At the ML-DFT-r2SCAN level, Sc6SnN [R-3m] shows a maximum plasma frequency of 2.15 eV.
According to ML-DFT-r2SCAN, orthorhombic intermetallic Pd5Nb6Bi [Immm, no. 71] has a maximum plasma frequency of 5.04 eV.
According to ML-DFT-r2SCAN, tetragonal intermetallic YPd2Au9 [I4_1/amd, no. 141] has a maximum plasma frequency of 4.67 eV.
According to ML-DFT-r2SCAN, monoclinic iron tin phosphide Fe2SnP [P2_1/c, no. 14] has a maximum plasma frequency of 2.18 eV.